# A fitted model's guesses for real and hypothetical materials (not simulated directly)

BiN2F3 in P21/m, (100) surface, from the bulk band edges by ML-HSE => IP 8.6 eV
LiSrCrF6 in P312, (2-1-12) surface, from the bulk band edges by ML-HSE => IP 8.3 eV
V2MnNa2O7 (1-21) surface in P-1, No. 2, from the bulk band edges by ML-HSE => IP 6.2 eV
PrSO4Br (010) surface in P21/c, No. 14, from the bulk band edges by ML-r²SCAN (remark: 4f levels left out) => IP 7.5 eV
BaCoCO3F2 (0001) surface in P63, No. 173, from the bulk band edges by ML-r2SCAN+U => IP 5.4 eV
IrMgBa2O6 (110) surface in Fm-3m, No. 225, from the bulk band edges by ML-r²SCAN => IP 5.5 eV
TaMg2LiSi5O15 (100) surface in P21/c, No. 14, from the bulk band edges by ML-HSE => IP 9.0 eV
Cd2Si2AsP3 in C2, (10-1) surface, from the bulk band edges by ML-r²SCAN => IP 5.5 eV
Ba2InNbO6 in P4/mmm, (001) surface, from the bulk band edges by ML-HSE => IP 5.0 eV
Fe4Ag2S7 (100) surface in P21, No. 4, from the bulk band edges by ML-r²SCAN => IP 6.2 eV
Bi4Cu4YLa3 (100) surface in F-43m, No. 216, from the bulk band edges by ML-r²SCAN => IP 3.6 eV
NaCaIrH6 in F-43m, (110) surface, from the bulk band edges by ML-r²SCAN => IP 6.3 eV
AlLi2CsSe3 (010) surface in Pmmn, No. 59, from the bulk band edges by ML-HSE => IP 3.8 eV
Sn4Ba3P6 (100) surface in P21/m, No. 11, from the bulk band edges by ML-HSE => IP 4.0 eV
In10TlB3P14 (101) surface in I-42d, No. 122, from the bulk band edges by ML-r²SCAN => IP 5.2 eV
BaCa2V2O8 in P1, (-121) surface, from the bulk band edges by ML-r²SCAN => IP 7.1 eV
O in P3121, (10-11) surface, from the bulk band edges by ML-HSE => IP 7.9 eV
sulfuric anhydride (SO3) in I-42d, No. 122, (111) surface, from the bulk band edges by ML-HSE => IP 11.0 eV
GaMgON (120) surface in Pca21, No. 29, from the bulk band edges by ML-r²SCAN => IP 5.5 eV
FeInO3 (110) surface in C2/c, No. 15, from the bulk band edges by ML-r2SCAN+U => IP 6.3 eV
Mn4ZnO5 (031) surface in Immm, No. 71, from the bulk band edges by ML-r2SCAN+U => IP 4.1 eV
CuGd3GeS7 (11-20) surface in P63, No. 173, from the bulk band edges by ML-HSE => IP 5.0 eV
Ba3TaSb3O in Pnma, (101) surface, from the bulk band edges by ML-r2SCAN+rVV10 => IP 3.5 eV
Sn2HfO6 (11-1) surface in C2/c, No. 15, from the bulk band edges by ML-r²SCAN => IP 7.8 eV
TiCdCu2S4 (110) surface in P-42m, No. 111, from the bulk band edges by ML-r2SCAN+rVV10 => IP 5.3 eV
HfTlRbSe3 (001) surface in P21/m, No. 11, from the bulk band edges by ML-r²SCAN => IP 4.3 eV
CaCsAsS4 (10-1) surface in P21/m, No. 11, from the bulk band edges by ML-HSE => IP 5.3 eV
LaCaLiTeO6 (010) surface in Pc, No. 7, from the bulk band edges by ML-r²SCAN => IP 7.0 eV
SrSb2Ta2O9 (100) surface in Aea2, No. 41, from the bulk band edges by ML-HSE => IP 7.2 eV
copper(II) oxide (CuO) in C2/c, No. 15, (11-1) surface, from the bulk band edges by ML-r2SCAN+U => IP 5.6 eV
NbO5As (11-20) surface in P63cm, No. 185, from the bulk band edges by ML-r²SCAN => IP 9.4 eV
ReAgO3F2 (110) surface in P21/m, No. 11, from the bulk band edges by ML-r²SCAN => IP 7.3 eV